Values estimated by a neural network for real and hypothetical materials.

Calculations on the (001) surface of Ba2CaCo in Immm with ML-r²SCAN yield a work function of 2.4 eV.
Calculations on the (132) surface of Ca23Hf4TaO32 in Cmmm (from the bulk band edges) with ML-r²SCAN yield an ionization energy of 2.3 eV.
Calculations on tetragonal Fe2BaSr4O6S2 in No. 115 with ML-r²SCAN yield an electron effective mass of 19 electron masses.
With ML-HSE, we obtain for the (100) facet of orthorhombic Cu2ZrO3 (copper zirconium oxide) in No. 52 (from the bulk band edges) an ionization energy of 5.7 eV.